compound; theory; result
Pt (111) grown on PdAs₂ (111); ML-r2SCAN+rVV10; work function difference (Pt minus PdAs₂) 1.12 eV
TiN (100) grown on Nb₅N₆ (0001); ML-r2SCAN+rVV10; work function difference (TiN minus Nb₅N₆) -0.73 eV
LaZn (100) grown on cubic TaN (100); ML-r2SCAN+rVV10; work function difference (LaZn minus TaN) 0.77 eV
Immm Nb3B4(001) on P63/mmc Mo2GaC(0001); ML-r2SCAN+rVV10; work function difference (Nb₃B₄ minus Mo₂GaC) -0.57 eV
TiO (001) grown on YRh₂ (110); ML-r2SCAN+rVV10; work function difference (TiO minus YRh₂) -1.28 eV
I4/mcm Zr2Ni(110) on Pbcn Mo2C(010); ML-r2SCAN+rVV10; work function difference (Zr₂Ni minus Mo₂C) -0.95 eV
I4/mcm Co2B(101) on C2/m NbTe2(20-1); ML-r2SCAN+rVV10; work function difference (Co₂B minus NbTe₂) -0.47 eV
hexagonal Co (0001) grown on CoPt (001); ML-r2SCAN+rVV10; work function difference (Co minus CoPt) 0.28 eV
RuAl (110) grown on HfSi (001); ML-r2SCAN+rVV10; work function difference (RuAl minus HfSi) 1.02 eV
Ti₃B₄ (001) grown on Ra (110), lattice match 4; ML-r2SCAN+rVV10; work function difference (Ti₃B₄ minus Ra) 1.56 eV
Zn (0001) grown on CuSe₂ (101); ML-r2SCAN+rVV10; work function difference (Zn minus CuSe₂) -0.93 eV
Fd-3m LaRu2(111) on P42/mnm TaO2(110), fit 2; ML-r2SCAN+rVV10; work function difference (LaRu₂ minus TaO₂) -1.29 eV
LaS (100) grown on Nb₃Te (100); ML-r2SCAN+rVV10; work function difference (LaS minus Nb₃Te) -1.65 eV
Sb (0001) grown on Bi (01-12); ML-r2SCAN+rVV10; work function difference (Sb minus Bi) 0.25 eV
TiRe (110) grown on Ag (110); ML-r2SCAN+rVV10; work function difference (TiRe minus Ag) 0.55 eV
Sn (101) grown on hexagonal La (0001); ML-r2SCAN+rVV10; work function difference (Sn minus La) 0.89 eV